Values estimated by a neural network for possibly hypothetical materials

We ran ML-DFT (r2SCAN) on YScSi2MoPd3 in Cmmm and found that its ε″ (interband, 1 eV) is 26.7.
We ran ML-DFT (r2SCAN) on Ba18Sr10Zn5Ga8Ag15 in P-6m2, #187 and found that its ε″ (interband, 1 eV) is 32.0.
When Sr2AuAl4Ga3 in P-4m2, #115 is calculated with ML-DFT (r2SCAN), the ε″ (interband, 1 eV) is 24.1.
We ran ML-r2SCAN+rVV10 on Ta2Se5 in Pmmn and found that its ε″ (interband, 1 eV) is 7.3.
We ran ML-DFT (r2SCAN) on Hf2NiIrTa2 in Pmc21, #26 and found that its ε″ (interband, 1 eV) is 44.7.
We ran ML-DFT (r2SCAN) on AlTeSe2 in R-3m, #166 and found that its ε″ (interband, 1 eV) is 5.43.
We ran ML-DFT (r2SCAN) on Ca9Mg6Ir8Os4 in C2/m, #12 and found that its ε″ (interband, 1 eV) is 26.4.
When Sr2Au2Zn in C2/c, #15 is calculated with ML-DFT (r2SCAN), the ε″ (interband, 1 eV) is 37.7.
When CaCoZnBi in Aem2 is calculated with ML-r2SCAN+rVV10, the ε″ (interband, 1 eV) is 24.1.
We ran ML-DFT (r2SCAN) on VNi4Mg in C2/m, #12 and found that its ε″ (interband, 1 eV) is 48.3.
We ran ML-DFT (r2SCAN) on YGa6Zr in P4/mmm, #123 and found that its ε″ (interband, 1 eV) is 40.9.
When Sr2BaZn in P4mm, #99 is calculated with ML-DFT (r2SCAN), the ε″ (interband, 1 eV) is 27.2.
We ran ML-DFT (r2SCAN) on ScMg2Si2 in P21/m and found that its ε″ (interband, 1 eV) is 23.9.
We ran ML-DFT (r2SCAN) on GaNiAl2 in P4/mmm, #123 and found that its ε″ (interband, 1 eV) is 36.3.
We ran ML-DFT (r2SCAN) on Ca4Sc3Ga2NiSn8 in P-3m1, #164 and found that its ε″ (interband, 1 eV) is 27.9.
We ran ML-DFT (r2SCAN) on ZrMn12N6 in P42/mbc, #135 and found that its ε″ (interband, 1 eV) is 24.0.
We ran ML-DFT (r2SCAN) on CaSr2Sn5 in Cmcm, #63 and found that its ε″ (interband, 1 eV) is 27.2.
When ErAgSi in P-62m, #189 is calculated with ML-DFT (r2SCAN), the ε″ (interband, 1 eV) is 20.9.
When Ba2Ca8Mg in P4/mmm is calculated with ML-DFT (r2SCAN), the ε″ (interband, 1 eV) is 26.2.
We ran ML-DFT (r2SCAN) on SrMg2CoGa in P4/mmm, #123 and found that its ε″ (interband, 1 eV) is 14.7.
When Y5Rh4Zn in P4/mmm, #123 is calculated with ML-DFT (r2SCAN), the ε″ (interband, 1 eV) is 35.3.
When Hf2VMg in Cmmm is calculated with ML-DFT (r2SCAN), the ε″ (interband, 1 eV) is 36.2.
We ran ML-DFT (r2SCAN) on Y2MgZn16 in R3m and found that its ε″ (interband, 1 eV) is 41.9.
We ran ML-DFT (r2SCAN) on YbMgCu in Pmmm and found that its ε″ (interband, 1 eV) is 41.8.
When Sc6ZnSi5 in Cmmm, #65 is calculated with ML-DFT (r2SCAN), the ε″ (interband, 1 eV) is 29.6.
When NiPdCuSn in I-4m2 is calculated with ML-DFT (r2SCAN), the ε″ (interband, 1 eV) is 12.3.
When SrGa2PtSi in P4/nmm, #129 is calculated with ML-DFT (r2SCAN), the ε″ (interband, 1 eV) is 22.6.
When Ba6Mg23O in Fm-3m is calculated with ML-DFT (r2SCAN), the ε″ (interband, 1 eV) is 48.4.
We ran ML-DFT (r2SCAN) on Fe4Ru in R32, #155 and found that its ε″ (interband, 1 eV) is 44.5.
When Mg5FePt6 in Cmmm, #65 is calculated with ML-DFT (r2SCAN), the ε″ (interband, 1 eV) is 35.7.
We ran ML-DFT (r2SCAN) on Sr2Hf3Ni3Mo3P13 in R3m, #160 and found that its ε″ (interband, 1 eV) is 19.4.
We ran ML-DFT (r2SCAN) on Ti2CoIr9 in P4/mmm, #123 and found that its ε″ (interband, 1 eV) is 58.